{"formula": "glassy (B2O3)0.316(SiO2)0.355(ZnO)0.329", "xc": "ML-r2SCAN+rVV10", "remark": "a learned potential made the glass", "mass density [g cm⁻³]": 2.75}
{"formula": "a-Ge0.14Sb0.46Se0.4", "xc": "ML-r2SCAN+rVV10", "remark": "a learned potential made the glass", "mass density [g cm⁻³]": 5.40}
{"formula": "a-B0.48La0.44Al0.08O1.5", "xc": "ML-r2SCAN+rVV10", "remark": "a learned potential made the glass", "mass density [g cm⁻³]": 4.63}
{"formula": "amorphous Hf77Fe23 oxynitride with 7% N", "xc": "ML-r2SCAN+rVV10", "remark": "a learned potential made the glass", "mass density [g cm⁻³]": 8.87}
{"formula": "amorphous Fe0.85Ni0.08Ta0.07 alloy", "xc": "ML-r2SCAN meta-GGA", "remark": "a learned potential made the glass", "mass density [g cm⁻³]": 8.73}
{"formula": "a-B0.56Al0.44O1.5", "xc": "ML-r2SCAN+rVV10", "remark": "a learned potential made the glass", "mass density [g cm⁻³]": 2.41}
{"formula": "amorphous Ti72N11Si9Nb8 oxide", "xc": "ML-r2SCAN+rVV10", "remark": "a learned potential made the glass", "mass density [g cm⁻³]": 3.82}
{"formula": "amorphous N83B10Ta7", "xc": "ML-r2SCAN meta-GGA", "remark": "a learned potential made the glass", "mass density [g cm⁻³]": 4.22}
{"formula": "a-In0.06Si0.48Te0.46", "xc": "ML-r2SCAN+rVV10", "remark": "a learned potential made the glass", "mass density [g cm⁻³]": 4.25}
{"formula": "amorphous Mg69K24Zr7 oxynitride with 38% N", "xc": "ML-r2SCAN+rVV10", "remark": "a learned potential made the glass", "mass density [g cm⁻³]": 2.97}
{"formula": "amorphous Zn56Pb44 oxide", "xc": "ML-r2SCAN+rVV10", "remark": "a learned potential made the glass", "mass density [g cm⁻³]": 7.24}
{"formula": "a-Sn0.52Ga0.19In0.16Al0.13O1.76", "xc": "ML-r2SCAN+rVV10", "remark": "a learned potential made the glass", "mass density [g cm⁻³]": 6.12}